## tetragonal Ti$_{18}$ScMg$_7$S$_{41}$ (P$\bar{4}$2m, #111)
ML-hybrid DFT (HSE06) results
estimated band gap: 0.63 eV